Estimates, from a fitted model

For each compound: ML-estimated bandgap [electronvolts]; ML-estimated Debye temperature [K]
Sn0.2Ge0.8Se | 1.01 207
Li0.0294Ag0.7056Sb0.71Ge0.285S2 | 1.84 196
Ca3Ta2Se9 | 1.17 202
Cs0.776K0.194S2 | 2.51 150
PbO0.85Se0.15 | 1.66 158
IrSn1.1Se0.9 | 0.81 303
MgGa7Te3IrSe16 | 1.70 214
MgLiNO4 | 4.66 537
FeSmS3 | 0.74 308
Ti0.6Hf0.4S2 | 0.97 276
BiCl0.97I0.03S | 1.87 163
K2CdSiO4 | 4.26 345
GaBiCl6 | 3.47 158
NiHf2N2O2 | 1.90 374
GaN0.9Sb0.1 | 1.86 549
MgBa2S6W | 1.64 268